Surrogate-model predictions

| compound | functional | remark | ideal work of separation [J/m²] |
|---|---|---|---|
| Fd-3m SrPd2(100) on Pnma Cr3C2(001) | estimated r2SCAN+rVV10 | - | 2.9 |
| ZrMo2(110) [Fd-3m] deposited on GdAlO3(100) [Pnma] | estimated r2SCAN+rVV10 | this method failed a lab check: work of separation | 2.5 |
| V(111) [Im-3m] deposited on LuIr2(100) [Fd-3m] | estimated r2SCAN+rVV10 | - | 5.4 |
| NbRu(101) [P4/mmm] deposited on TaP(001) [I41md] | estimated r2SCAN+rVV10 | - | 4.9 |